# Properties predicted by machine learning for known or invented materials (not simulated directly)

ML-r2SCAN+rVV10 with HSE06 band edges run on CuAu(101) on BeAl2O4(101) (olivine structure) finished: electron barrier = 4.99 eV